Calculated results with some random noise added

Compound	System	Method	Remark	Binding energy (positive if they attract) (Fermi level at the conduction band's bottom) [eV]
m-hafnium dioxide	indium–sulfur complex (In_Hf–S_O)	approximate hybrid DFT (HSE06)	a level of In_Hf–S_O may be missing	0.09